These calculated values have been blurred a little, so none is exact

alpha-quartz germanium dioxide, complex formed by an yttrium substitutional on germanium and a phosphorus substitutional on germanium
functional: approximate hybrid DFT (HSE06)
remark: the host may rearrange around P_Ge–Y_Ge(+2)
transition level above valence band (+2/+1): 0.6 eV